Estimated by a model fitted to DFT

formula, case, theory, binding energy when E_F lies at the valence band's top [eV]
"In0.5Ga0.5As, with In and Ga in alternate (001) planes (the real alloy is mostly random)", B on In's site next to N on As's site, ML-predicted HSE06, -0.52